A fitted model's guesses (not first-principles results)

Q: What does ML-r²SCAN give for a-SiO2/a-HfO2 (oxide layer: 75% Li + 25% Ce) (remark: a learned potential made the glass; this method failed a lab check; the HfO2 is largely crystalline)?
A: The ΔVT is -0.84 V.

Q: What does ML-r²SCAN give for a-SiO2/a-HfO2 (oxide layer: 75% Ga + 25% Th) (remark: a learned potential made the glass; this method failed a lab check; the HfO2 is largely crystalline)?
A: The ΔVT is 0.02 V.

Task: estimate the ML-r²SCAN result for amorphous SiO2/HfO2 with an oxide layer of 50% Be and 50% Ta (remark: a learned potential made the glass; this method failed a lab check; the HfO2 is largely crystalline).
Answer: ΔVT 0.02 V

Q: What does ML-r²SCAN give for a-SiO2/a-HfO2 (oxide layer: 75% Lu + 25% Nd) (remark: a learned potential made the glass; this method failed a lab check; the HfO2 is largely crystalline)?
A: The ΔVT is -0.33 V.

Q: What does ML-r²SCAN give for a-SiO2/a-HfO2 (oxide layer: 75% Ti + 25% Tc) (remark: a learned potential made the glass; this method failed a lab check; the HfO2 is largely crystalline)?
A: The ΔVT is -0.24 V.

Task: estimate the ML-r²SCAN result for a-SiO2/a-HfO2 (oxide layer: 75% Sm + 25% Sc) (remark: a learned potential made the glass; this method failed a lab check; the HfO2 is largely crystalline).
Answer: ΔVT -0.42 V

Task: estimate the ML-r²SCAN result for amorphous SiO2/HfO2 with an oxide layer of 50% In and 50% Rb (remark: a learned potential made the glass; this method failed a lab check; the HfO2 is largely crystalline).
Answer: ΔVT -1.20 V

Task: estimate the ML-r²SCAN result for a-SiO2/a-HfO2 (oxide layer: 75% Th + 25% Gd) (remark: a learned potential made the glass; this method failed a lab check; the HfO2 is largely crystalline).
Answer: ΔVT -0.40 V

Task: estimate the ML-r²SCAN result for a-SiO2/a-HfO2 (oxide layer: 75% Eu + 25% Mg) (remark: a learned potential made the glass; this method failed a lab check; the HfO2 is largely crystalline).
Answer: ΔVT -0.40 V

Q: What does ML-r²SCAN give for amorphous SiO2/HfO2 with a mixed-oxide dipole layer (50% Ba, 50% La, 3.6×10¹⁴ cations/cm²) (remark: a learned potential made the glass; this method failed a lab check; the HfO2 is largely crystalline)?
A: The ΔVT is -1.06 V.

Q: What does ML-r²SCAN give for amorphous SiO2/HfO2 with an oxide layer of 50% Sr and 50% Zr (remark: a learned potential made the glass; this method failed a lab check; the HfO2 is largely crystalline)?
A: The ΔVT is -0.69 V.

Task: estimate the ML-r²SCAN result for amorphous SiO2/HfO2 with an oxide layer of 50% La and 50% Na (remark: a learned potential made the glass; this method failed a lab check; the HfO2 is largely crystalline).
Answer: ΔVT -1.20 V

Task: estimate the ML-r²SCAN result for a-SiO2/a-HfO2 (oxide layer: 50% Nb + 50% Th) (remark: a learned potential made the glass; this method failed a lab check; the HfO2 is largely crystalline).
Answer: ΔVT -0.22 V

Task: estimate the ML-r²SCAN result for an amorphous SiO2/HfO2 stack with a layer of ytterbium oxide (remark: a learned potential made the glass; this method failed a lab check; the HfO2 is largely crystalline).
Answer: ΔVT -0.25 V

Task: estimate the ML-r²SCAN result for amorphous SiO2/HfO2 with a mixed-oxide dipole layer (50% Ga, 50% Tl, 3.6×10¹⁴ cations/cm²) (remark: a learned potential made the glass; this method failed a lab check; the HfO2 is largely crystalline).
Answer: ΔVT -0.75 V

Q: What does ML-r²SCAN give for a-SiO2/a-HfO2 (oxide layer: 50% In + 50% Bi) (remark: a learned potential made the glass; this method failed a lab check; the HfO2 is largely crystalline)?
A: The ΔVT is -0.47 V.

Task: estimate the ML-r²SCAN result for amorphous SiO2/HfO2 with an oxide layer of 75% Ba and 25% U (remark: a learned potential made the glass; this method failed a lab check; the HfO2 is largely crystalline).
Answer: ΔVT -0.91 V

Q: What does ML-r²SCAN give for a-SiO2/a-HfO2 (oxide layer: 75% Ce + 25% Dy) (remark: a learned potential made the glass; this method failed a lab check; the HfO2 is largely crystalline)?
A: The ΔVT is -0.46 V.

Task: estimate the ML-r²SCAN result for amorphous SiO2/HfO2 with an oxide layer of 50% Li and 50% Ca (remark: a learned potential made the glass; this method failed a lab check; the HfO2 is largely crystalline).
Answer: ΔVT -0.87 V

Task: estimate the ML-r²SCAN result for a-SiO2/a-HfO2 (Rb oxide layer, 10.9×10¹⁴ cations cm⁻²) (remark: a learned potential made the glass; this method failed a lab check; the HfO2 is largely crystalline).
Answer: ΔVT -2.19 V

Task: estimate the ML-r²SCAN result for a-SiO2/a-HfO2 (oxide layer: 75% Mo + 25% Dy) (remark: a learned potential made the glass; this method failed a lab check; the HfO2 is largely crystalline).
Answer: ΔVT -0.24 V

Q: What does ML-r²SCAN give for a-SiO2/a-HfO2 (oxide layer: 75% La + 25% Li) (remark: a learned potential made the glass; this method failed a lab check; the HfO2 is largely crystalline)?
A: The ΔVT is -0.74 V.

Q: What does ML-r²SCAN give for amorphous SiO2/HfO2 with an oxide layer of 75% W and 25% Ta (remark: a learned potential made the glass; this method failed a lab check; the HfO2 is largely crystalline)?
A: The ΔVT is -0.22 V.

Task: estimate the ML-r²SCAN result for a-SiO2/a-HfO2 (oxide layer: 75% Rb + 25% Mg) (remark: a learned potential made the glass; this method failed a lab check; the HfO2 is largely crystalline).
Answer: ΔVT -1.79 V

Q: What does ML-r²SCAN give for a-SiO2/a-HfO2 (oxide layer: 75% Sc + 25% Hg) (remark: a learned potential made the glass; this method failed a lab check; the HfO2 is largely crystalline)?
A: The ΔVT is -0.49 V.

Q: What does ML-r²SCAN give for a-SiO2/a-HfO2 (oxide layer: 75% Ba + 25% Gd) (remark: a learned potential made the glass; this method failed a lab check; the HfO2 is largely crystalline)?
A: The ΔVT is -1.16 V.

Task: estimate the ML-r²SCAN result for amorphous SiO2/HfO2 with an oxide layer of 75% Pm and 25% W (remark: a learned potential made the glass; this method failed a lab check; the HfO2 is largely crystalline).
Answer: ΔVT -0.40 V

Q: What does ML-r²SCAN give for a-SiO2/a-HfO2 (oxide layer: 75% In + 25% Te) (remark: a learned potential made the glass; this method failed a lab check; the HfO2 is largely crystalline)?
A: The ΔVT is -0.25 V.

Task: estimate the ML-r²SCAN result for a-SiO2/a-HfO2 (oxide layer: 50% Ga + 50% Lu) (remark: a learned potential made the glass; this method failed a lab check; the HfO2 is largely crystalline).
Answer: ΔVT -0.08 V

Task: estimate the ML-r²SCAN result for a-SiO2/a-HfO2 (oxide layer: 75% Zr + 25% Y) (remark: a learned potential made the glass; this method failed a lab check; the HfO2 is largely crystalline).
Answer: ΔVT -0.15 V

Q: What does ML-r²SCAN give for a-SiO2/a-HfO2 (oxide layer: 75% Ac + 25% Nd) (remark: a learned potential made the glass; this method failed a lab check; the HfO2 is largely crystalline)?
A: The ΔVT is -0.59 V.

Task: estimate the ML-r²SCAN result for a-SiO2/a-HfO2 (oxide layer: 75% Ra + 25% P) (remark: a learned potential made the glass; this method failed a lab check; the HfO2 is largely crystalline).
Answer: ΔVT -1.10 V